Estimates, from a fitted model

Columns: ML-estimated Hill shear modulus [GPa]; ML-estimated thermal conductivity [W/(m K)]; ML-estimated average volume per atom [Å³]
GeMn2: 51, 7.0, 13.61
gadolinium manganese silicide (GdMn$_{6}$Si$_{6}$): 120, 6.5, 13.25
Ta-Nb-Sn-Rh compound Ta$_{8}$Nb$_{6}$SnRh$_{3}$: 80, 11, 17.39
F8 Ge1 Mn1 Zn1: 28, 1.7, 12.77
potassium cadmium fluoride (K$_{4}$Cd$_{3}$F$_{10}$): 21, 2.4, 16.74
Mo-V compound MoV$_{2}$: 57, 49, 14.34
titanium cobalt germanide (TiCoGe) (Im-3m, cubic): 80, 4.3, 13.89
In0.9Al0.1As: 29, 7.8, 27.3
chromium tantalum sulfide (CrTaS$_{4}$) (P4$_{2}$/mnm, tetragonal): 34, 4.0, 18.49
praseodymium strontium gallium oxide (Pr$_{2}$SrGa$_{2}$O$_{7}$): 80, 2.8, 12.73
Be-Cr compound Be$_{12}$Cr: 130, 46, 8.37
As2 Eu4 O3 (C2/m, monoclinic): 36, 1.6, 21.0
iodine(I) fluoride: 7.2, 1.2, 25.2
RuLi5F9: 30, 2.3, 10.04
InP0.99As0.01: 34, 37, 25.3
TaNbRuC (P63mc): 120, 25, 13.51
cesium silicide (CsSi$_{10}$): 52, 15, 20.2
Ni$_{0.982}$Mn$_{0.018}$O$_{2}$H$_{2}$: 39, 7.3, 7.75
H11 N3 Si5 Sn1: 9, 3.1, 14.21
P2S3: 11, 2.9, 23.1
As2 O1 Si2: 24, 7.1, 20.2
ordered LaAl$_{0.5}$Ga$_{4.5}$: 40, 22, 20.4
Lu-Cd-Sn compound LuCd$_{2}$Sn$_{2}$: 23, 21, 24.7
hafnium indium nitride (Hf$_{2}$InN): 90, 23, 16.48
Mg$_{2}$Si$_{0.3}$Ge$_{0.7}$: 47, 3.9, 21.6
V-La-Al compound V$_{1.26}$La$_{0.74}$Al$_{20.2}$ (Fd-3m, cubic): 48, 18, 17.24
antimony(V) bromide: 4.5, 0.79, 36.6
Sb1 Si1 Y1: 47, 16, 23.2
strontium cobalt phosphide (SrCo$_{9}$P$_{4}$): 80, 3.0, 12.44
calcium cobalt tin antimonide (CaCo$_{4}$Sn$_{2}$Sb$_{10}$) (Im-3, cubic): 51, 2.0, 22.5
Mg$_{3}$Te$_{0.01}$As$_{1.99}$: 26, 3.5, 23.2
Ti3Si0.91Ge0.09C2: 140, 37, 12.01